Crystal	Space group	Functional	Remark	Result
interface of GaSb0.6875As0.3125 with ZnTe0.625S0.375 (substrate: In0.8125Al0.1875P(001))	-	ML-HSE06 + spin-orbit coupling	this method failed a lab check	barrier height for electrons going from GaAs0.3125Sb0.6875 to ZnS0.375Te0.625 0.24 eV
As10Cs6Cu2Ru3Ta3Zn2	P-4m2	ML-r2SCAN	-	estimated band gap 0.00 eV